Machine-learning estimates, not calculations

Formula & Method & Remark & Result \\
\hline
I41/amd Sn(101) on I-4 Zr3Te(101) & ML-r2SCAN+rVV10 & - & work of separation per unit area 2.16 J/m² \\
YGe3(001) covered by Cr(100) & ML-r2SCAN+rVV10 & - & work of separation per unit area 2.69 J/m² \\
film of Al3Sc(111) on YAlO3(010) & ML-r2SCAN+rVV10 & this method failed a lab check: a work of adhesion's change between two substrates & interface separation energy 2.13 J/m² \\
film of Cd(0001) on LiF(001) & ML-r2SCAN+rVV10 & this method failed a lab check: a work of adhesion's change between two substrates & interface separation energy 0.28 J/m² \\